# Approximate values from a learned model for known or invented materials (not calculations)

ML-DFT (r2SCAN) run on PdIn on AlSb(110) finished: interfacial energy σ = 0.5 J/m^2
ML-DFT (r2SCAN) run on ZrVSi on an InAs(001) substrate finished: interfacial energy σ = 0.0 J/m^2
ML-DFT (r2SCAN) run on Ti3Sb on a GaN(10-10) substrate finished: interfacial energy σ = -0.6 J/m^2
ML-DFT (r2SCAN) run on Y2Au on a Ga2AsSb(001) substrate finished: interfacial energy σ = -1.4 J/m^2
ML-DFT (r2SCAN) run on PdTe on AlP(110) finished: interfacial energy σ = 0.7 J/m^2
ML-DFT (r2SCAN) run on Fe3Si on a 4H-SiC(000-1) substrate finished: interfacial energy σ = 2.9 J/m^2
ML-DFT (r2SCAN) run on RhSi on an InAlAs2(110) substrate finished: interfacial energy σ = 1.2 J/m^2
ML-DFT (r2SCAN) run on V3Pt on a CdS(10-10) substrate finished: interfacial energy σ = 0.9 J/m^2
ML-DFT (r2SCAN) run on Pd5B2 on SiGe(001) finished: interfacial energy σ = 0.1 J/m^2
ML-DFT (r2SCAN) run on Ta2Ni on a BeTe(110) substrate finished: interfacial energy σ = 1.2 J/m^2
ML-DFT (r2SCAN) run on Pt2Si on a GaN(000-1) substrate finished: interfacial energy σ = 1.4 J/m^2
ML-DFT (r2SCAN) run on ErAs on In2AsP(001) finished: interfacial energy σ = 0.6 J/m^2
ML-DFT (r2SCAN) run on VIr3 on a N-terminated diamond(111) substrate finished: interfacial energy σ = 5.1 J/m^2
ML-DFT (r2SCAN) run on NbPt2 on a Si(001) substrate finished: interfacial energy σ = 0.0 J/m^2
ML-DFT (r2SCAN) run on TiAl on BAs(001) finished: interfacial energy σ = 0.7 J/m^2
ML-DFT (r2SCAN) run on Ti2Ga3 on a β-Ga2O3(001) substrate finished: interfacial energy σ = 0.1 J/m^2